Surrogate-model predictions

According to ML-predicted HSE, the Si$_{Mo}$–N$_{S}$ complex in 2H-MoS$_{2}$ (#194) (remark: shallow levels aren't counted) has a triple acceptor level (−3/−2) above E$_{v}$ of 1.36 eV.